# Neural-network predictions

formula & space group & case & functional & remark & result \\
\hline
AuCrAsO$_6$ & P4$_2$nm & - & ML-r2SCAN+U & - & hole mass 3.6 m_e \\
Pm$\bar{3}$m LaPb$_3$(100)/I4/mcm Ni$_2$B(101) & - & - & ML-r2SCAN+rVV10 & this method failed a lab check & work of separation 2.77 J/m² \\
BaAl8PbS14 & P212121 & - & ML-r2SCAN+rVV10 & - & formation energy -1.36 eV/atom \\
non-crystalline S$_{36}$Sb$_{38}$Si$_{26}$ & - & - & ML-r2SCAN+D3 & a learned potential made the glass & formation energy -0.22 eV/atom \\
non-crystalline B$_{0.65}$W$_{0.19}$Ge$_{0.16}$O$_{1.865}$ & - & - & ML-r2SCAN+rVV10 & a learned potential made the glass & formation energy -2.28 eV/atom \\
Na$_2$GaGe$_3$HO$_9$ & C2/c & - & ML-r2SCAN & - & electron effective mass 0.40 m_e \\
(10$\bar{1}$1) Sr$_2$Sn$_{17}$ surface & R$\bar{3}$m & - & ML-r2SCAN & - & surface energy 0.51 J/m2 \\
FeCrSi & Pnma & (101) surface & ML-r2SCAN & - & work function 4.34 eV \\
a-HfO$_2$ with a crystalline Ti$_3$Mn metal gate, with 4.5 interfacial O atoms per nm² & - & - & ML-r2SCAN & a learned potential made the glass & unrelaxed work of separation 3.97 J/m² \\
GaP$_{0.25}$As$_{0.75}$/Sn$_{0.09375}$Si$_{0.90625}$ heterojunction on a (110) GaAs substrate & - & - & ML-HSE06+SOC & this method failed a lab check & hole barrier from the first layer into the second -0.15 eV \\
BaPd2Se4 & P21/m & Se on Ba's site & ML-HSE06 & further charges may be stable & transition level above valence band (0/-1) 1.04 eV \\
Cu(001) bonded to anatase-structured TiO$_2$(001) & - & - & ML-r2SCAN+rVV10 & this method failed a lab check & work of separation 1.20 J/m² \\
Be(0001) on KCl(001) (rock salt structure) & - & - & ML-r2SCAN+rVV10 & this method failed a lab check & work of separation 0.22 J/m² \\
F-43m ScNiSb(110) on P-43m Cu3VS4(110) & - & - & ML-r2SCAN+rVV10 & this method failed a lab check & work of separation 1.53 J/m² \\
LaPd$_5$ in contact with AlP(110) & - & - & ML-r2SCAN with HSE06 band edges & this method failed a lab check & electron barrier 0.85 eV \\
(11$\bar{2}$1) YAuIn surface & P$\bar{6}$2m & - & ML-r2SCAN & - & adsorption energy of H by r2SCAN -0.67 eV \\
Ga$_2$AlAsSe$_3$ & C2 & - & ML-r2SCAN+rVV10 & without LO-TO splitting & highest zone-center phonon 385 cm-1 \\
TmScCr$_4$N$_4$ & P$\bar{3}$m1 & - & ML-r2SCAN, quasi-harmonic to first order & - & mean linear thermal expansion at 300 K by r2SCAN 7.6 10⁻⁶/K \\
Nb$_5$Si$_3$ in contact with InGaP$_2$(001) & - & - & ML-r2SCAN & - & interface energy 0.61 J/m² \\
non-crystalline Ta$_{0.62}$Li$_{0.38}$O$_{1.74}$ & - & - & ML-r2SCAN with HSE06's shift & a learned potential made the glass; this method failed a lab check & predicted Tauc gap 4.76 eV \\
In$_{0.125}$Al$_{0.875}$P$_{0.6875}$Sb$_{0.3125}$/Ge$_{0.21875}$Si$_{0.78125}$ heterojunction on a (001) Ge substrate & - & - & ML-HSE06+SOC & this method failed a lab check & electron barrier from the first layer into the second -0.49 eV \\
P2$_1$/c La$_2$SiO$_5$(100)/Pnma SnS(100) stack & - & - & ML-r2SCAN+rVV10 with HSE06 band edges & - & valence offset (film less substrate) -2.70 eV \\
CsMnO(PO$_4$) & Pna2$_1$ & - & ML-r2SCAN+U & - & shear modulus 35.8 GPa \\
BaTiO$_3$/CaTi$_{0.25}$Hf$_{0.75}$O$_3$ heterojunction on a (001) LSAT substrate & - & - & an ML model of a dielectric-dependent hybrid+SOC & this method failed a lab check & electron barrier from the first layer into the second 1.30 eV \\